Machine-learning estimates, not calculations

monoclinic HfO2 in P21/c, Na on Hf's site next to interstitial H / ML-DFT-HSE06 / pairing energy (Fermi level in the middle of the gap, energy cost of separating the pair) 1.38 eV